Estimates for ideal, clean interfaces

trigonal SrSb2O6(10-11) covered by pyroxene-type BiGaO3(001) by surrogate r²SCAN+rVV10 -> W_sep 1.1 J m-2
Pt(001) on Ti-ended CaTiO3(010) (orthorhombic perovskite structure) by surrogate r²SCAN+rVV10 (remark: this method failed a lab check: a work of adhesion's change between two substrates) -> W_sep 1.4 J m-2